Machine-learning estimates, not calculations

When Pnma PtSi(101) on R-3m RbTmS<sub>2</sub>(10-14) is calculated with ML-estimated r2SCAN+rVV10 (remark: this method failed a lab check: work of separation), the interfacial work of separation is 1.06 J/m2. We ran ML-estimated r2SCAN+rVV10 on Fm-3m CoSi<sub>2</sub>(111) on Fd-3m Bi<sub>2</sub>Ir<sub>2</sub>O<sub>7</sub>(111) and found that its interfacial work of separation is 3.35 J/m2. When I-42m Cu<sub>2</sub>HgSiTe<sub>4</sub>(001) on I4/m Ba<sub>2</sub>CaWO<sub>6</sub>(001) is calculated with ML-estimated r2SCAN+rVV10, the interfacial work of separation is 1.02 J/m2. When Fm-3m HfN(100) on P63/mmc C(0001) is calculated with ML-estimated r2SCAN+rVV10, the interfacial work of separation is 0.77 J/m2.